Estimates, from a fitted model

# ML-estimated ΔH_f [eV atom⁻¹]; ML-estimated volume per atom [Å³]
nickel uranium oxide (NiUO4) -2.6 12.05
Li2UAs2O9 -2.2 13.79
magnesium plutonium oxide (MgPuO3) -3.3 12.09